Machine-learning estimates, not calculations

{"formula": "pyrite-type PdSb2(100)/B1 MgO(100) interface", "xc": "ML-predicted r2SCAN+rVV10", "remark": "this method failed a lab check: work of separation", "ideal work of separation [J/m^2]": 0.41}
{"formula": "face-centered cubic Th(100)/trigonal CaZn2P2(0001) interface", "xc": "ML-predicted r2SCAN+rVV10", "remark": "this method failed a lab check: work of separation", "ideal work of separation [J/m^2]": 1.98}
{"formula": "P63/mmc Co(0001) on Cmce Ga(111)", "xc": "ML-predicted r2SCAN+rVV10", "ideal work of separation [J/m^2]": 3.16}
{"formula": "spinel ZnCr2O4(100)/rhombohedral Cs2O(10-14) interface", "xc": "ML-predicted r2SCAN+rVV10", "ideal work of separation [J/m^2]": 1.63}
{"formula": "P42/mnm SnO2(100) on P-3m1 SrMg2Sb2(0001)", "xc": "ML-predicted r2SCAN+rVV10", "ideal work of separation [J/m^2]": 1.25}
{"formula": "I4/mmm TiGa3(112) on Pnnm Pd2B(110)", "xc": "ML-predicted r2SCAN+rVV10", "ideal work of separation [J/m^2]": 2.48}
{"formula": "Ir(001)/LiYF4(101) interface", "xc": "ML-predicted r2SCAN+rVV10", "remark": "this method failed a lab check: a work of adhesion's change between two substrates", "ideal work of separation [J/m^2]": 0.61}
{"formula": "tetragonal BaO2(001)/orthorhombic CaTiO3(010) interface", "xc": "ML-predicted r2SCAN+rVV10", "ideal work of separation [J/m^2]": 1.5}
{"formula": "rutile-type IrO2(110)/B3 AlSb(100) interface", "xc": "ML-predicted r2SCAN+rVV10", "remark": "this method failed a lab check: work of separation", "ideal work of separation [J/m^2]": 2.89}
{"formula": "tetragonal TiGa3(001)/trigonal MgAl2C2(0001) interface", "xc": "ML-predicted r2SCAN+rVV10", "remark": "this method failed a lab check: work of separation", "ideal work of separation [J/m^2]": 1.79}
{"formula": "orthorhombic Si2N2O(100)/monoclinic ScAl3N4(010) [wurtzite (11-20)] interface", "xc": "ML-predicted r2SCAN+rVV10", "ideal work of separation [J/m^2]": 3.23}
{"formula": "tetragonal ZrSiSe(001)/wurtzite-stannite Cu2CdSiS4(010) interface", "xc": "ML-predicted r2SCAN+rVV10", "remark": "this method failed a lab check: work of separation", "ideal work of separation [J/m^2]": 0.29}